Estimated by a model fitted to DFT

According to ML-predicted r²SCAN+rVV10, the tetragonal FePt(001)/orthorhombic PtGe₂(010) interface has a work of separation W_sep of 3.3 J/m2.
At the ML-predicted r²SCAN+rVV10 level, R3m BaTiO3(11-20) on Fm-3m CdO(100) shows a work of separation W_sep of 0.9 J/m2.
According to ML-predicted r²SCAN+rVV10, Pm-3m SrTl(110) on Cmc21 Ge2ON2(110) (remark: this method failed a lab check: work of separation) has a work of separation W_sep of 2.4 J/m2.
According to ML-predicted r²SCAN+rVV10, P-6m2 LiPd(10-10) on P-3m1 Co2AlSi2(0001) has a work of separation W_sep of 3.4 J/m2.
According to ML-predicted r²SCAN+rVV10, the orthorhombic Zr₃AlN(010)/tetragonal Ni₃P(101) interface has a work of separation W_sep of 4.5 J/m2.
At the ML-predicted r²SCAN+rVV10 level, P63/mmc Ti2GaN(0001) on Pnma YF3(010) (remark: this method failed a lab check: work of separation) shows a work of separation W_sep of 1 J/m2.
At the ML-predicted r²SCAN+rVV10 level, the hexagonal WC(112̄0)/β′-NbRu(111) interface shows a work of separation W_sep of 5 J/m2.
According to ML-predicted r²SCAN+rVV10, the rhombohedral KLaTe₂(0001)/trigonal CaO₂H₂(0001) interface has a work of separation W_sep of 0.4 J/m2.
According to ML-predicted r²SCAN+rVV10, the rhombohedral GeTe(112̄0)/cubic CuI(110) interface has a work of separation W_sep of 0.6 J/m2.
According to ML-predicted r²SCAN+rVV10, Ce(111) on HfO2(210) (polar orthorhombic hafnia structure) (remark: this method failed a lab check: a work of adhesion's change between two substrates) has a work of separation W_sep of 1.9 J/m2.
According to ML-predicted r²SCAN+rVV10, the bcc Na(100)/hexagonal AlN(101̄0) interface (remark: this method failed a lab check: work of separation) has a work of separation W_sep of 1 J/m2.
At the ML-predicted r²SCAN+rVV10 level, the δ-Ni₂Si(100)/hexagonal WN(0001) interface shows a work of separation W_sep of 4.9 J/m2.